# Properties predicted by machine learning for real and hypothetical materials (not first-principles results)

[ML-DFT (r2SCAN)] TlZn2IrO6 (space group P21/c): valence-band hole effective mass = 3.4 m_0
[ML-r2SCAN+rVV10] CuInS2(101) covered by ZrSiO4(100) (remark: this method failed a lab check): separation work = 0.67 J m⁻²
[ML-DFT (r2SCAN)] Sr4Ca3Y3Zn2Ga20Ir6 (space group Pmm2): estimated energy band gap = 0.00 eV
[ML-DFT (r2SCAN)] CaCo4N4 (space group I4/m), (110)-oriented surface: electron work function = 2.09 eV
[an ML model of the bands' velocities (r2SCAN, with PBEsol's spin-orbit correction)] h-ditungsten trinitride: Drude plasma frequency calculated with r2SCAN = 3.37 eV
[ML-r2SCAN+rVV10] MgO(100) covered by FeNi3(111) (remark: this method failed a lab check): separation work = 0.99 J m⁻²
[ML-DFT (r2SCAN)] melt-quenched amorphous Hf0.59Sc0.41O0.634N0.774 (remark: a learned potential made the glass): static dielectric constant ε0 = 24.9
[ML-DFT (r2SCAN)] CaPtB (space group I41md), neutral V_B center, μ_B at the B-rich limit: ΔEf = 0.67 eV
[ML-r2SCAN with HSE06 band edges] C17H15ClO2 (space group P21), Cl_C center, at the chemical potential limit most favorable to the defect (remark: further charges may be stable): midgap formation energy = 2.38 eV
[ML-r2SCAN+rVV10] Cu2Al4Te7 (space group C2), temperature: 300: Tr(κL)/3 of the isotopically pure material at room temperature (BTE, r2SCAN functional) = 6.3 W m⁻¹ K⁻¹
[ML-DFT (r2SCAN)] Zn (zinc metal) (space group Fm-3m), isolated Au solute atom: heat of solution ΔH_sol from the pure element = -0.14 eV
[ML-DFT (r2SCAN)] Ba4Pd2Ag5 (space group P2/m): intraband plasma frequency = 2.99 eV